ML estimates for possibly hypothetical materials.

* SrMg₂Hf₂O₇ (space group P2/c): ML-r²SCAN electronic permittivity 3.7
* In0.25Al0.75As/AlP on InP(001): ML-HSE06 + spin-orbit coupling (remark: this method failed a lab check) electron barrier from the first layer into the second -0.5 eV
* InV7O19 (space group P-6c2): ML-r²SCAN mean lattice thermal conductivity with one isotope of each element at 300 K by the Boltzmann equation in r2SCAN 1.2 W/(m K)
* Fe₅Si₄Bi₂RhO₂₁ (space group P1): ML-r²SCAN+U predicted band gap 0.3 eV
* CuPdSe₂ (space group Pmna), (001)-oriented surface: ML-r²SCAN surface energy 0.4 J/m2
* a-Fe₅₁Mo₂₅Ni₁₇Cr₇: ML-r²SCAN (remark: a learned potential made the glass) density 8.6 g/cm³
* RaSiN₂ (space group Cmmm), vacancy-mediated Ra self-diffusion, ion charge: 2, path: the easiest: ML-HSE06 on a learned potential's paths migration barrier 1.1 eV
* Si₁₋ₓGeₓ (x = 0.5625)/Si₁₋ₓGeₓ (x = 0.75) heterojunction grown on Ge(110): ML-HSE06 + spin-orbit coupling (remark: this method failed a lab check) hole barrier from the first layer into the second -0.1 eV
* ordered SrZr₀.₅Ti₀.₅O₃ (space group I4mm): ML-r²SCANh (remark: without LO-TO splitting) top optical phonon 834 cm-1
* a-HoScO₃/GaN heterojunction: ML-r²SCAN with hybrid band edges (remark: a learned potential made the glass; this method failed a lab check; 4f levels left out) electron barrier 1.5 eV
* CuSO3 (space group P321), (01-11) surface: ML-r²SCAN+rVV10 surface energy 0.3 J/m2
* Bi(0001) on Sr-ended SrZrO3(010) (orthorhombic perovskite structure): ML-r²SCAN+rVV10 (remark: this method failed a lab check) work of separation 0.4 J/m²
* Ca dissolved in Al at 650 K: ML-r²SCAN free energy of segregation to grain boundaries -1.1 eV
* non-crystalline 76SiO₂-24GeO₂ (mol%): ML-r²SCAN (remark: a learned potential made the glass) static dielectric constant 4.2
* Fe4NiIr3 (space group I4/mmm): ML-r²SCAN predicted band gap 0.0 eV
* La₇PdCr₈O₁₆ (space group P1̄): ML-HSE06 predicted band gap 0.5 eV
* Ca₂SiSe₄ (space group Pnma), P incorporated on the Si sublattice (P_Si): ML-r²SCAN+rVV10 with HSE06 band edges (remark: further charges may be stable) transition level above valence band (0/-1) 2.3 eV
* BaSc₂TeSe₃ (space group Cmcm): ML-r²SCAN+rVV10 mean electron mass 0.6 m_e
* Be₂AlSi₃O₅N₃ (space group Pm): ML-HSE06 predicted band gap 6.4 eV
* Pnnm RuP2(010) on P-3m1 SrMg2Sb2(0001): ML-r²SCAN+rVV10 with HSE06 band edges valence offset (film less substrate) -0.6 eV
* KₓNa₁₋ₓSbO₃ (x = 0.5)/CaZrO₃ heterojunction grown on KNbO₃(001): an ML model of a dielectric-dependent hybrid + spin-orbit coupling (remark: this method failed a lab check) electron barrier from the first layer into the second 3.9 eV
* β-Al0.25In0.5Ga1.25O3/β-Al0.75In0.5Ga0.75O3 on β-Al0.25Ga1.75O3(−201): an ML model of a dielectric-dependent hybrid + spin-orbit coupling (remark: this method failed a lab check) electron barrier from the first layer into the second 0.2 eV
* double-layer BeTeO₃(H₂O): ML-r²SCAN+rVV10 (remark: this method failed a lab check) work of separation 0.39 J/m²
* Zn₃Ge (space group Pm3̄n), single Ge ↔ Zn site swap, charge: 0: ML-r²SCAN energy to exchange two nearby atoms 0.5 eV